Learned estimates of DFT results for real and hypothetical materials

crystal  space group  method  remark  estimated minimum vertical gap between the valence and conduction bands [eV]
CaWBiO5  #15  ML-r2SCAN+U  -  1.0
Mn2CoBiS2O9  #62  ML-r2SCAN+U  -  3.2
Sr2CoScO5  #4  ML-r2SCAN+U+rVV10  -  2.0
LaNi2O4  #15  ML-r2SCAN+U  -  1.0
InNi2AgF7  Pbca  ML-HSE  -  2.6
Na2Mn3O7  #2  ML-r2SCAN+U  -  2.1
NaEuPS4  #62  ML-HSE  -  2.1
NdYAc2O6  #2  ML-r²SCAN  4f levels left out  4.5
CrTiTaO6  #163  ML-HSE  -  3.7
Ca2YAgNBr5  P3m1  ML-HSE  -  3.7
Rb4NiHgPb2F16  #12  ML-r²SCAN  -  1.7
Sr2Ga(CN2)2N  #160  ML-r²SCAN  -  2.3
CaSnO2  #15  ML-r²SCAN  -  1.4
Na2FeSnSe4  #31  ML-HSE  -  2.0
SrGeB2S6  P1  ML-r²SCAN  -  2.9
Hf2Ti3Cd5F30  R-3  ML-HSE  -  6.5
Na2Ta6VCl18  #148  ML-r2SCAN+U  -  1.2
BiNb3O9  #165  ML-r²SCAN  -  2.9
Sr2PbTi4SnO12  #44  ML-HSE  -  2.9
Na2RaSO4  #121  ML-HSE  -  4.9
TiAs2O6F2  P-3m1  ML-HSE  -  4.5
LiFeIrO4  #74  ML-HSE  -  1.5
AgMg2FeS4  I-42m  ML-HSE  -  2.5
GaSiAsSe  #187  ML-HSE06+D3  -  1.9
TlCa2Br5  I4/mcm  ML-r2SCAN+rVV10  -  4.2
CaVWO6  #5  ML-HSE  -  2.8
Na2CrO4  Fd-3m  ML-r2SCAN+U  -  3.1
lithium oxalate (Li2C2O4)  #14  ML-HSE  -  5.4
Ba2LiMgGaTe4S  #1  ML-HSE  -  2.3
Tb4ScTeBr7  P21  ML-HSE  4f levels left out  1.0
AgAuGaAlS4  P2221  ML-HSE  -  2.3
C10H8N2Se5  #46  ML-HSE  -  2.3